Machine-learning estimates, not calculations

Calculations on Pm-3m MgAu(111) on Pa-3 PdSb2(111) with ML-predicted r2SCAN+rVV10 yield a W$_{sep}$ of 2.36 J/m^2.

With ML-predicted r2SCAN+rVV10, we obtain for cubic Y$_{2}$C$_{3}$ (100) grown on orthorhombic LaRh (010) a W$_{sep}$ of 1.41 J/m^2.

With ML-predicted r2SCAN+rVV10, we obtain for cubic Co$_{2}$MnSi (110) grown on hexagonal Ti$_{3}$SiC$_{2}$ (0001) a W$_{sep}$ of 4.61 J/m^2.

Calculations on cubic YZn (100) grown on tetragonal NbPd$_{3}$ (001) with ML-predicted r2SCAN+rVV10 yield a W$_{sep}$ of 3.48 J/m^2.